Estimated by a model fitted to DFT

rhombohedral RbLaO2(10-14) covered by orthorhombic Bi2TeO6(010) | estimated r2SCAN+rVV10 | work per unit area to separate the interface into two free surfaces 1.25 J/m²
I41/amd Mo2N(101) on F-43m AlP(111)B | estimated r2SCAN+rVV10 (remark: this method failed a lab check: work of separation) | work per unit area to separate the interface into two free surfaces 3.14 J/m²
Heusler Co2MnGe(100) covered by hexagonal V2AlC(0001) | estimated r2SCAN+rVV10 | work per unit area to separate the interface into two free surfaces 5.44 J/m²
Y(0001) on TaSi2(0001) (C40 structure) | estimated r2SCAN+rVV10 (remark: this method has passed no lab check, and failed one on pairs that react) | reversible work per unit area to separate the interface into two free surfaces 3.36 J/m²
rutile CoF2(100) covered by monoclinic Cu2GeSe3(010) | estimated r2SCAN+rVV10 | work per unit area to separate the interface into two free surfaces 0.37 J/m²
V(110) on top of Zr-terminated ZrB2(0001) | estimated r2SCAN+rVV10 (remark: this method has passed no lab check, and failed one on pairs that react) | reversible work per unit area to separate the interface into two free surfaces 4.44 J/m²
Ru(0001) on top of W2B(101) | estimated r2SCAN+rVV10 (remark: this method has passed no lab check, and failed one on pairs that react) | reversible work per unit area to separate the interface into two free surfaces 5.5 J/m²
cubic PbTe(111) covered by bcc Ta(100) | estimated r2SCAN+rVV10 (remark: this method failed a lab check: work of separation) | work per unit area to separate the interface into two free surfaces 2.49 J/m²